Estimates for ideal, clean interfaces

Within ML-r2SCAN+rVV10, Ti(0001)/Ti₃AlC₂(0001) is found to have a work of separation of 4.38 J m-2.

SrMg(110)/V₂GaC(10-10) was studied in ML-r2SCAN+rVV10, where its work of separation equals 1.57 J m-2.

Cu(100)/Cu₂ZnSiS₄(010) was studied in ML-r2SCAN+rVV10 (remark: this method failed a lab check: work of separation), where its work of separation equals 1.14 J m-2.

Within ML-r2SCAN+rVV10, AcH₂(111)/Re(0001) is found to have a work of separation of 2.69 J m-2.